Machine-learning estimates for materials that may not exist.

Task: estimate the ML-r2SCAN+rVV10 with HSE06 band edges result for V(110) on InTaO4(010) (wolframite structure).
Answer: Φ_Bn 1.08 eV

Task: estimate the ML-DFT (r2SCAN) result for Y2TiAl6Pd3O20 [P312].
Answer: estimated band gap 2.34 eV